Estimates for ideal, clean interfaces

* cubic LiTl(100)/hexagonal PdTe(10-11): estimated r2SCAN+rVV10 work of interfacial separation 1.63 J/m2
* cubic YIr2(111)/orthorhombic InSbS3(001): estimated r2SCAN+rVV10 (remark: this method failed a lab check: work of separation) work of interfacial separation 2.46 J/m2
* Fd-3m ZrW2(110) on P213 RuSi(110): estimated r2SCAN+rVV10 (remark: this method failed a lab check: work of separation) work of interfacial separation 4.92 J/m2
* cubic TmTl(100)/cubic ThP(100): estimated r2SCAN+rVV10 work of interfacial separation 1.88 J/m2
* cubic SrMg(110)/cubic YNi2(110): estimated r2SCAN+rVV10 work of interfacial separation 2.25 J/m2
* monoclinic TiS3(001)/trigonal CaZn2As2(10-11): estimated r2SCAN+rVV10 work of interfacial separation 0.45 J/m2
* cubic ThN(100)/cubic ZrC(100): estimated r2SCAN+rVV10 work of interfacial separation 1.87 J/m2
* hexagonal Ho(0001)/tetragonal Sr3SiO5(101): estimated r2SCAN+rVV10 (remark: this method failed a lab check: work of separation) work of interfacial separation 1.92 J/m2